Machine-learning estimates, not calculations

formula, functional, remark, work of separation [J/m^2]
MoC(11-20) (P-6m2)/BaMoO3(100) (Pm-3m), ML-estimated r2SCAN+rVV10, -, 2.9
Al(110) (Fm-3m)/V3S(110) (I-42m), ML-estimated r2SCAN+rVV10, -, 2.42
Zr3GeO8(001) (I-42m)/LiTa3O8(110) (C2/c), ML-estimated r2SCAN+rVV10, -, 1.02
TiN(001)/ZnWO4(010) interface, ML-estimated r2SCAN+rVV10, this method failed a lab check: a work of adhesion's change between two substrates, 0.93
ErMg(111) (Pm-3m)/CoSn2(100) (I4/mcm), ML-estimated r2SCAN+rVV10, -, 2.66
LaRh2(111) (Fd-3m)/Rb2CaH4(001) (I4/mmm), ML-estimated r2SCAN+rVV10, this method failed a lab check: work of separation, 0.89
I41/amd TbVO4(100) on P-3m1 CaO2H2(0001), ML-estimated r2SCAN+rVV10, -, 0.58
PbI2(0001) (P63mc)/AlAs(110) (F-43m), ML-estimated r2SCAN+rVV10, -, 0.2
PdSb2(111) (Pa-3)/RuB2(100) (Pmmn), ML-estimated r2SCAN+rVV10, -, 2.72
ZrTe(10-10) (P-6m2)/GeSe(001) (Pnma), ML-estimated r2SCAN+rVV10, this method failed a lab check: work of separation, 0.39
ScB12(111) (Fm-3m)/Ta5N6(0001) (P63/mcm), ML-estimated r2SCAN+rVV10, -, 4.14
Ru4Si3(001) (Pnma)/TiB2(0001) (P6/mmm), ML-estimated r2SCAN+rVV10, -, 5.54
Ti3SiC2(0001) (P63/mmc)/CeO2(110) (Fm-3m), ML-estimated r2SCAN+rVV10, this method failed a lab check: work of separation, 3.39
NbRh3(111) (Pm-3m)/InSe(0001) (P63/mmc), ML-estimated r2SCAN+rVV10, this method failed a lab check: work of separation, 1.26
Nb2AlC(0001) (P63/mmc)/CuAlTe2(103) (I-42d), ML-estimated r2SCAN+rVV10, this method failed a lab check: work of separation, 2.76
TiSe2(0001) (P-3m1)/LaOS(110) (Cmce), ML-estimated r2SCAN+rVV10, this method failed a lab check: work of separation, 0.54
LuMg(100) (Pm-3m)/Ag2BaS2(0001) (P-3m1), ML-estimated r2SCAN+rVV10, this method failed a lab check: work of separation, 2.82
Pbam Y4C5(110) on P-62m Pt2Ge(10-10), ML-estimated r2SCAN+rVV10, -, 2.94
Rh(001)/Li-terminated LiAlO2(101) interface, ML-estimated r2SCAN+rVV10, this method failed a lab check: a work of adhesion's change between two substrates, 0.98
Ta2AlC(0001) (P63/mmc)/Li2Se(111) (Fm-3m), ML-estimated r2SCAN+rVV10, this method failed a lab check: work of separation, 1.03
Y(0001) on Ca-ended CaSnO3(010) (orthorhombic perovskite structure), ML-estimated r2SCAN+rVV10, this method failed a lab check: a work of adhesion's change between two substrates, 1.76
HfMo2(110) (Fd-3m)/CaF2(110) (Fm-3m), ML-estimated r2SCAN+rVV10, this method failed a lab check: work of separation, 1.25
TaIr3(100) (Pm-3m)/MgIn2S4(100) (Fd-3m), ML-estimated r2SCAN+rVV10, this method failed a lab check: work of separation, 2.53
I41/a CaWO4(001) on P-421m AgYTe2(001), ML-estimated r2SCAN+rVV10, -, 0.58
Al(111) on SrO-ended SrTiO3(001) (cubic perovskite structure), ML-estimated r2SCAN+rVV10, this method failed a lab check: a work of adhesion's change between two substrates, 1.13
Fm-3m AcH2(111) on Fm-3m MgO(100), ML-estimated r2SCAN+rVV10, this method failed a lab check: work of separation, 0.39
Au(111) on MoO3(100) (molybdite structure), ML-estimated r2SCAN+rVV10, this method failed a lab check: a work of adhesion's change between two substrates, 0.45
Ni(111)/BeAl2O4(101) interface, ML-estimated r2SCAN+rVV10, this method failed a lab check: a work of adhesion's change between two substrates, 1.43
PtSi(011) (Pnma)/CuInS2(103) (I-42d), ML-estimated r2SCAN+rVV10, this method failed a lab check: work of separation, 1.64
NiGe(001) (Pnma)/K2PdCl4(100) (P4/mmm), ML-estimated r2SCAN+rVV10, this method failed a lab check: work of separation, 0.3
BN(0001) (P63/mmc)/KErTe2(0001) (R-3m), ML-estimated r2SCAN+rVV10, -, 0.2
LiRhO2(0001) (R-3m)/CeO2(110) (Fm-3m), ML-estimated r2SCAN+rVV10, -, 1.64